We used a machine-learned model to estimate what the named method would give for every value below; these are not calculations or measurements. Some random noise has been added.

Q: What is the ML-estimated r2SCAN energy of segregation (dopant at the optimal interface site minus dopant in the semiconductor) for Fe at an interstitial site at the plane of contact between Yb₃Ge₅ and Ge(111) (remark: an idealized interface)? A: about -1.87 eV.
The entry for one Fe atom in an interstitial position at the boundary between Si(001) and a film of Pd (remark: an idealized interface) records the ML-estimated r2SCAN segregation energy (final minus initial energy as the dopant leaves the semiconductor interior for the best interface site) as about -1.8 eV.
For the segregation energy (dopant energy at the best interface site minus that inside the semiconductor) for the Se-on-Ge substitution at the interface between BaSi and Ge(111) (remark: an idealized interface), the ML-estimated r2SCAN value is -4.5 eV.
ML-estimated r2SCAN | the Na interstitial located at the Si(111)/Hf₃Si₂ (U3Si2 type) boundary (remark: an idealized interface) | best-site segregation energy (interface minus semiconductor interior) | -0.5 eV
Q: What is the ML-estimated r2SCAN segregation energy per dopant atom for an extra Ta atom between lattice sites at the buried interface of Ti (hcp)-covered Ge(001) (remark: an idealized interface)? A: -4.29 eV.
In ML-estimated r2SCAN, the interfacial segregation energy (energy at the preferred interface site, taking the semiconductor interior as zero) associated with the Au₃Zn/Si(111) heterointerface hosting H at an interstitial site (remark: an idealized interface) is -0.87 eV.
Modelling HfRh₃ on Si(110) with Cr at an interstitial site at the interface (remark: an idealized interface) with ML-estimated r2SCAN, one finds that the segregation energy (energy change on moving the dopant from inside the semiconductor to its most stable interface site) is -3.54 eV.
